Q: What does ML-HSE give for interstitial O in CuGaO2 in R-3m (remark: further charges may be stable)?
A: The transition level above valence band (+1/0) is 0.7 eV.

Task: estimate the ML-r2SCAN with HSE06 band edges result for a fluorine substitutional on oxygen (FO) in zirconium germanate in P2/c (remark: further charges may be stable).
Answer: transition level above valence band (+1/0) 4.9 eV

Task: estimate the ML-HSE result for interstitial C in C4H10Bi in P21/c (remark: further charges may be stable).
Answer: transition level above valence band (+1/0) 1.1 eV

Q: What does ML-HSE give for a sulfur substitutional on phosphorus (SP) in cobalt diphosphide in P2$_{1}$/c (remark: further charges may be stable)?
A: The transition level above valence band (+1/0) is 0.7 eV.

Q: What does ML-HSE give for F on Te's site in RbAg5Te3 in Pm (remark: further charges may be stable)?
A: The transition level above valence band (+1/0) is 0.5 eV.

Task: estimate the ML-r2SCAN with HSE06 band edges result for an yttrium substitutional on calcium (YCa) in calcium tungstate in I4$_{1}$/a (remark: further charges may be stable).
Answer: transition level above valence band (+1/0) 4.6 eV

Task: estimate the ML-HSE result for a chlorine substitutional on oxygen (ClO) in AlO(NO$_{3}$) in Pbca (remark: further charges may be stable).
Answer: transition level above valence band (+1/0) 2.1 eV

Task: estimate the ML-HSE result for interstitial Cd in MgCdS2 in Pmn21 (remark: further charges may be stable).
Answer: transition level above valence band (+1/0) 2.5 eV

Task: estimate the ML-r2SCAN+rVV10 with HSE06 band edges result for a tellurium-on-sulfur antisite (TeS) in Na$_{8}$Pd$_{4}$TeS$_{7}$ in P1 (remark: further charges may be stable).
Answer: transition level above valence band (+1/0) 0.2 eV

Task: estimate the ML-DD-RSH-CAM result for Au on Ga's site in Sr2GaNbO6 in I4/m (remark: further charges may be stable).
Answer: transition level above valence band (+1/0) 2.6 eV

Q: What does ML-DD-RSH-CAM give for a ruthenium substitutional on lithium (RuLi) in Li$_{4}$WO$_{5}$ in P$\bar{1}$ (remark: further charges may be stable)?
A: The transition level above valence band (+1/0) is 5.3 eV.

Q: What does ML-r2SCAN with HSE06 band edges give for an oxygen-site vacancy (VO) in magnesium chromate in I$\bar{4}$ (remark: further charges may be stable)?
A: The transition level above valence band (+1/0) is 2.7 eV.